Neural-network predictions for real and hypothetical materials:

formula & symmetry & functional & remark & spin polarisation of the current [%] \\
\hline
trigonal Ni$_3$O$_2$(BO$_3$) & P3m1 & ML-r²SCAN+U & - & 100 \\
orthorhombic Ta$_{17}$Mn$_3$Si$_{12}$ & Amm2 & ML-r2SCAN meta-GGA & - & -5 \\
tetragonal La$_2$Dy$_4$Mo$_9$Se$_{12}$ & P4$_2$/mnm & ML-r2SCAN meta-GGA & 4f moments left out & -6 \\
cubic WMn$_4$Cu & F$\bar{4}$3m & ML-r2SCAN meta-GGA & - & -7 \\
tetragonal NiCo$_4$Mg & P4/mmm & ML-r2SCAN meta-GGA & - & 62 \\
orthorhombic MoRhB$_2$ & Amm2 & ML-r2SCAN meta-GGA & - & -8 \\
tetragonal ZrNi$_{15}$Mn$_4$ & P4/mmm & ML-r2SCAN meta-GGA & - & 36 \\
tetragonal La$_8$CuMn$_7$O$_{24}$ & P4/mmm & ML-r²SCAN+U & - & 100 \\